* Mo<sub>3</sub>Ca/amorphous ZrO<sub>2</sub> stack: ML-r2SCAN (remark: a learned potential made the glass; this method failed a lab check) effective work function 3.55 eV
* crystalline W<sub>3</sub>Hf/amorphous HfO<sub>2</sub> stack, with 4.5 O/nm² at the interface: ML-r2SCAN (remark: a learned potential made the glass; this method failed a lab check) effective work function 3.92 eV
* crystalline NbAlC<sub>2</sub>/amorphous HfSiO<sub>4</sub> stack, with 2 O/nm² at the interface: ML-r2SCAN (remark: a learned potential made the glass; this method failed a lab check) effective work function 3.90 eV
* crystalline V<sub>3</sub>AlN<sub>4</sub>/amorphous HfSiO<sub>4</sub> stack, with 4.5 O/nm² at the interface: ML-r2SCAN (remark: a learned potential made the glass; this method failed a lab check) effective work function 5.43 eV
* largely disordered Hf<sub>3</sub>Ni/amorphous HfSiO<sub>4</sub> stack, with 2 O/nm² at the interface: ML-r2SCAN (remark: a learned potential made the glass; this method failed a lab check) effective work function 3.90 eV
* HfBa/amorphous HfO<sub>2</sub> stack, with 7 O/nm² at the interface: ML-r2SCAN (remark: a learned potential made the glass; this method failed a lab check) effective work function 3.27 eV
* IrSr/amorphous SiO<sub>2</sub> stack: ML-r2SCAN (remark: a learned potential made the glass; this method failed a lab check) effective work function 2.92 eV
* RhSb on amorphous Al2O3 with 7 O/nm² between them: ML-r2SCAN (remark: a learned potential made the glass; this method failed a lab check) effective work function 5.80 eV
* largely disordered Pb<sub>3</sub>Mo/amorphous ZrO<sub>2</sub> stack, with 7 O/nm² at the interface: ML-r2SCAN (remark: a learned potential made the glass; this method failed a lab check) effective work function 4.58 eV
* crystalline Ta<sub>3</sub>Al/amorphous ZrO<sub>2</sub> stack, with 7 O/nm² at the interface: ML-r2SCAN (remark: a learned potential made the glass; this method failed a lab check) effective work function 3.79 eV
* crystalline HfWN<sub>2</sub>/amorphous HfO<sub>2</sub> stack, with 2 O/nm² at the interface: ML-r2SCAN (remark: a learned potential made the glass; this method failed a lab check) effective work function 4.05 eV
* crystalline BeZr/amorphous Al<sub>2</sub>O<sub>3</sub> stack, with 2 O/nm² at the interface: ML-r2SCAN (remark: a learned potential made the glass; this method failed a lab check) effective work function 3.57 eV
* Ag3Ga on amorphous SiO2: ML-r2SCAN (remark: a learned potential made the glass; this method failed a lab check) effective work function 4.02 eV
* Tl3W on amorphous Al2O3: ML-r2SCAN (remark: a learned potential made the glass; this method failed a lab check) effective work function 3.84 eV
* crystalline IrAlN<sub>2</sub>/amorphous HfO<sub>2</sub> stack: ML-r2SCAN (remark: a learned potential made the glass; this method failed a lab check) effective work function 4.30 eV
* TaBa on amorphous ZrO2: ML-r2SCAN (remark: a learned potential made the glass; this method failed a lab check) effective work function 3.54 eV
* Ti3Pt on amorphous HfSiO4: ML-r2SCAN (remark: a learned potential made the glass; this method failed a lab check) effective work function 3.97 eV
* crystalline Nb<sub>3</sub>YC<sub>4</sub>/amorphous Al<sub>2</sub>O<sub>3</sub> stack, with 7 O/nm² at the interface: ML-r2SCAN (remark: a learned potential made the glass; this method failed a lab check) effective work function 4.12 eV
* Sr<sub>3</sub>Ba/amorphous HfO<sub>2</sub> stack: ML-r2SCAN (remark: a learned potential made the glass; this method failed a lab check) effective work function 3.23 eV
* BaMn/amorphous ZrO<sub>2</sub> stack, with 4.5 O/nm² at the interface: ML-r2SCAN (remark: a learned potential made the glass; this method failed a lab check) effective work function 3.48 eV
* Sb<sub>3</sub>Sc/amorphous ZrO<sub>2</sub> stack, with 4.5 O/nm² at the interface: ML-r2SCAN (remark: a learned potential made the glass; this method failed a lab check) effective work function 4.18 eV
* crystalline Cu<sub>3</sub>Ta/amorphous HfSiO<sub>4</sub> stack, with 2 O/nm² at the interface: ML-r2SCAN (remark: a learned potential made the glass; this method failed a lab check) effective work function 4.49 eV
* crystalline Ta<sub>3</sub>MoC<sub>4</sub>/amorphous SiO<sub>2</sub> stack: ML-r2SCAN (remark: a learned potential made the glass; this method failed a lab check) effective work function 4.09 eV
* Pt<sub>3</sub>Cr/amorphous Al<sub>2</sub>O<sub>3</sub> stack: ML-r2SCAN (remark: a learned potential made the glass; this method failed a lab check) effective work function 5.07 eV
* largely disordered ScSr on amorphous Al2O3 with 4.5 O/nm² between them: ML-r2SCAN (remark: a learned potential made the glass; this method failed a lab check) effective work function 3.08 eV
* crystalline ReZr/amorphous Al<sub>2</sub>O<sub>3</sub> stack, with 2 O/nm² at the interface: ML-r2SCAN (remark: a learned potential made the glass; this method failed a lab check) effective work function 3.58 eV
* largely disordered Mg<sub>3</sub>Ba/amorphous ZrO<sub>2</sub> stack: ML-r2SCAN (remark: a learned potential made the glass; this method failed a lab check) effective work function 3.46 eV
* LuW/amorphous Al<sub>2</sub>O<sub>3</sub> stack: ML-r2SCAN (remark: a learned potential made the glass; this method failed a lab check) effective work function 3.42 eV
* Ta<sub>3</sub>Y/amorphous ZrO<sub>2</sub> stack: ML-r2SCAN (remark: a learned potential made the glass; this method failed a lab check) effective work function 3.61 eV
* Hf3Sr on amorphous SiO2: ML-r2SCAN (remark: a learned potential made the glass; this method failed a lab check) effective work function 2.88 eV
* Nb3Fe on amorphous HfO2: ML-r2SCAN (remark: a learned potential made the glass; this method failed a lab check) effective work function 3.74 eV
* Nb<sub>3</sub>Ni/amorphous ZrO<sub>2</sub> stack, with 4.5 O/nm² at the interface: ML-r2SCAN (remark: a learned potential made the glass; this method failed a lab check) effective work function 3.97 eV